Surrogate-model predictions

Formula & Method & Remark & Ideal work of separation [J/m2] \\
\hline
ZnTe (110) deposited on BaBiO3 (10-1) & estimated r2SCAN+rVV10 & - & 0.95 \\
CoAl (110) deposited on GaAs (111)B & estimated r2SCAN+rVV10 & this method failed a lab check: work of separation & 2 \\
AgAlSe2 (101) deposited on KAuO2 (010) & estimated r2SCAN+rVV10 & - & 0.29 \\
Fm-3m NbC(100) on P212121 KAs(001) & estimated r2SCAN+rVV10 & this method failed a lab check: work of separation & 0.47 \\
P213 PdGa(110) on Fm-3m PaAs(100) & estimated r2SCAN+rVV10 & - & 2.25 \\
ZrTe (11-20) deposited on K (110) & estimated r2SCAN+rVV10 & - & 0.61 \\
KMgF3 (110) deposited on CuInSe2 (110) & estimated r2SCAN+rVV10 & - & 0.74 \\
Ru (10-10) deposited on CaSe (100) & estimated r2SCAN+rVV10 & this method failed a lab check: work of separation & 1.98 \\
monoclinic MoO2 (100) deposited on NbTe2 (20-1) & estimated r2SCAN+rVV10 & - & 0.5 \\
Y2BiO2 (001) deposited on Sr2In2O5 (100) & estimated r2SCAN+rVV10 & this method failed a lab check: work of separation & 3.59 \\
Ti5Si4 (001) deposited on Ta4N5 (001) & estimated r2SCAN+rVV10 & - & 3.03 \\
hexagonal C (0001) deposited on MgBe2N2 (0001) & estimated r2SCAN+rVV10 & this method failed a lab check: work of separation & 0.4 \\